# Values estimated by a neural network for known or invented materials (not calculations)

We ran ML-r²SCAN on TiCr7Si7Ge in P4mm and found that its resistivity × MFP along the best axis is 22.6 ×10⁻¹⁶ Ω m².
When Ta3NbZn8 intermetallic in P3m1, no. 156 is calculated with ML-r²SCAN, the resistivity × MFP along the best axis is 22.4 ×10⁻¹⁶ Ω m².